# Neural-network predictions for materials that may not exist

crystalline Hf3WN4 on amorphous ZrO2 with 4.5 O/nm² between them by ML-r2SCAN (remark: a learned potential made the glass; this method failed a lab check) → eWF 3.9 eV
Mo3Ta/a-HfO2 gate stack by ML-r2SCAN (remark: a learned potential made the glass; this method failed a lab check) → eWF 3.8 eV